Machine-learning estimates, not calculations

Compound  System  Functional  Remark  -1/-3 charge-state transition energy above the VBM [eV]
monoclinic HfO2  N on O's site next to Te on O's site  surrogate HSE06  shallow levels aren't counted  5.65